compound	theory	remark	estimated optical band gap E_g from the Tauc plot [eV]
amorphous 78.2SiO2-14.9Al2O3-6.9PbO (mol%)	ML-r2SCAN with HSE06's shift	a learned potential made the glass; this method failed a lab check	5.7
amorphous 49.3Al2O3-28.4ZnO-22.4SiO2 (mol%)	ML-r2SCAN with HSE06's shift	a learned potential made the glass; this method failed a lab check	4.7
amorphous 46Ta2O5-54ZrO2 (mol%)	ML-r2SCAN with HSE06's shift	a learned potential made the glass; this method failed a lab check	4.7
a-Ge29As3Te68	ML-r2SCAN with HSE06's shift	a learned potential made the glass; this method failed a lab check	0.5
amorphous 79SiO2-12.3GeO2-6.2ZnO-2.6Al2O3 (mol%)	ML-r2SCAN with HSE06's shift	a learned potential made the glass; this method failed a lab check	5.9
amorphous Zr60Sc23Ba17 oxynitride with 19% N	ML-r2SCAN with HSE06's shift	a learned potential made the glass; this method failed a lab check	3.7
amorphous Hf47Ta37B16 oxide	ML-r2SCAN with HSE06's shift	a learned potential made the glass; this method failed a lab check	4.9
amorphous Si58Fe25Sn17 oxide	ML-r2SCAN with HSE06's shift	a learned potential made the glass; this method failed a lab check	4.4
a-Sb28Mo23S30Se19	ML-r2SCAN with HSE06's shift	a learned potential made the glass; this method failed a lab check	1.5
Ge13Al17Bi70 metallic glass	ML-r2SCAN with HSE06's shift	a learned potential made the glass; this method failed a lab check	0.8
a-Ge0.79B0.21O1.028N0.578	ML-r2SCAN with HSE06's shift	a learned potential made the glass; this method failed a lab check	3.7
a-Ge17Sb15Sn10S58	ML-r2SCAN with HSE06's shift	a learned potential made the glass; this method failed a lab check	1.6
amorphous 69SnO2-21SiO2-10GeO2 (mol%)	ML-r2SCAN with HSE06's shift	a learned potential made the glass; this method failed a lab check	2.8
amorphous 85.2Ga2O3-14.8ZrO2 (mol%)	ML-r2SCAN with HSE06's shift	a learned potential made the glass; this method failed a lab check	3.7
amorphous B5S73Te22	ML-r2SCAN with HSE06's shift	a learned potential made the glass; this method failed a lab check	1.2
amorphous 90BaO-10HfO2 (mol%)	ML-r2SCAN with HSE06's shift	a learned potential made the glass; this method failed a lab check	3.7
amorphous Ge7Se79Ga14	ML-r2SCAN with HSE06's shift	a learned potential made the glass; this method failed a lab check	1.4
amorphous 37.9Nb2O5-33.1ZrO2-29HfO2 (mol%)	ML-r2SCAN with HSE06's shift	a learned potential made the glass; this method failed a lab check	4.3
a-Si0.91B0.09O0.977N0.652	ML-r2SCAN with HSE06's shift	a learned potential made the glass; this method failed a lab check	5.2
amorphous Ga49La33Hf18 oxide	ML-r2SCAN with HSE06's shift	a learned potential made the glass; this method failed a lab check	4.8
amorphous Ba14As4Te82	ML-r2SCAN with HSE06's shift	a learned potential made the glass; this method failed a lab check	0.8
amorphous 47.7ZrO2-16.3Bi2O3-27.9TiO2-8.1MgO (mol%)	ML-r2SCAN with HSE06's shift	a learned potential made the glass; this method failed a lab check	3.9
amorphous Al65Co21Mg14 oxide	ML-r2SCAN with HSE06's shift	a learned potential made the glass; this method failed a lab check	4.3
a-Ba0.53Ge0.47O1.069N0.267	ML-r2SCAN with HSE06's shift	a learned potential made the glass; this method failed a lab check	3.6